bromine(III) fluoride (BrF<sub>3</sub>) [R3m], (11-20) surface by ML-r²SCAN → ionization potential 8.3 eV
(1 1 0)-oriented Tl<sub>3</sub>SiSb<sub>3</sub> surface [P-1] by ML-r2SCAN+rVV10 → ionization potential 4.2 eV
Np4Cu2AlSn2BS10 [P2221], (310) surface by ML-r²SCAN → ionization potential 4.5 eV
Al2SiO5 [Pnma], (010) surface by ML-r²SCAN → ionization potential 8.2 eV
(2 2 -1)-oriented MnMgSrBaBS<sub>5</sub> surface [C2/c] by ML-r²SCAN → ionization potential 4.2 eV
GeSi5As4 [C2/m], (201) surface by ML-r²SCAN → ionization potential 5.4 eV
CsGaP2 [P212121], (001) surface by ML-r²SCAN → ionization potential 2.0 eV
Na2MgH4 [Cmmm], (110) surface by ML-r2SCAN+rVV10 → ionization potential 5.0 eV
(0001)-oriented Tl<sub>6</sub>Se<sub>2</sub>S surface [P-3] by ML-r2SCAN+rVV10 → ionization potential 4.2 eV
(1 0 0)-oriented ordered ZnTe<sub>0.125</sub>Se<sub>0.25</sub>S<sub>0.625</sub> surface [I-4] by ML-r2SCAN+rVV10 → ionization potential 6.0 eV
(1 0 1)-oriented InZnAgTe<sub>3</sub> surface [I-42d] by ML-r²SCAN → ionization potential 5.4 eV
(2 0 1)-oriented HfAl<sub>39</sub>N<sub>40</sub> surface [Cm] by ML-r²SCAN → ionization potential 3.6 eV
(2 0 -1)-oriented Al<sub>2</sub>InTe<sub>3</sub> surface [C2/m] by ML-r2SCAN+D4 → ionization potential 5.2 eV
ZnAuF3 [P21/m], (001) surface by ML-r²SCAN → ionization potential 6.3 eV
(0 0 1)-oriented AgNa<sub>2</sub>As surface [Cmme] by ML-r2SCAN+rVV10 → ionization potential 3.3 eV
(11-20)-oriented ordered RbBr<sub>0.5</sub>Cl<sub>2.5</sub> surface [R-3m] by ML-r2SCAN+rVV10 → ionization potential 6.7 eV
(1 0 1)-oriented Pd<sub>3</sub>Mg<sub>4</sub>O<sub>8</sub> surface [Cmmm] by ML-r²SCAN → ionization potential 4.9 eV
Sc2CO5 [C2/c], (110) surface by ML-r²SCAN → ionization potential 7.4 eV
SrMgCoN2 [C2/m], (20-1) surface by ML-r²SCAN → ionization potential 2.1 eV
diantimony pentoxide (Sb<sub>2</sub>O<sub>5</sub>) [C2/m], (0 0 1) surface by ML-r²SCAN → ionization potential 8.5 eV
(01-18)-oriented Sn<sub>3</sub>BaTe<sub>4</sub> surface [R-3m] by ML-r2SCAN+rVV10 → ionization potential 4.2 eV
(0 1 0)-oriented MgScF<sub>4</sub> surface [Cm] by ML-r²SCAN → ionization potential 3.4 eV
thorium orthogermanate (ThGeO<sub>4</sub>) [I4<sub>1</sub>/amd], (3 2 1) surface by ML-r²SCAN → ionization potential 6.8 eV
Ba2AuBi [Cmcm], (010) surface by ML-r²SCAN → ionization potential 3.1 eV